Estimates, from a fitted model

Columns: ML-estimated phonon thermal conductivity [W/(m K)]; ML-estimated room-temperature thermal conductivity [W/(cm K)]; ML-estimated Debye temperature θ_D [K]
GaAg2As2 = 0.76 0.084 200
RuGe0.3Sb2Te0.7 = 1.67 0.0225 260
Ti3NaS6 = 2.07 0.0138 320
InSb0.98N0.02 = 6.3 0.073 200
As1.01P0.02Se2 = 1.11 0.0142 160
AgKS = 1.12 0.0107 220
Na2BaTe2 (space group Pnma) = 1.64 0.0178 180
CuIn0.8Al0.2Te2 = 3.63 0.0263 200